formula & symmetry & theory & remark & result \\
\hline
RbCaMnCl$_6$ & No. 5 & ML-r2SCAN+U+rVV10 & - & effective mass of holes 11 m_0 \\
CrTeS$_3$ & No. 11 & ML-r2SCAN+rVV10 & without LO-TO splitting & highest Γ-point phonon frequency 400 1/cm \\